Estimates from a network trained on simulations for materials that may not exist:

| Formula | Method | Remark | Effective metal work function [eV] |
|---|---|---|---|
| Al2O3 covered by crystalline Hf3TiN4 | ML-r2SCAN meta-GGA | a learned potential made the glass; this method failed a lab check | 5.08 |
| LaSn on amorphous HfO2 | ML-r2SCAN meta-GGA | a learned potential made the glass; this method failed a lab check | 3.32 |
| HfSiO4 covered by IrTa | ML-r2SCAN meta-GGA | a learned potential made the glass; this method failed a lab check | 4.34 |
| ZrO2 covered by La3Au, interfacial oxygen 7 nm⁻² | ML-r2SCAN meta-GGA | a learned potential made the glass; this method failed a lab check | 3.53 |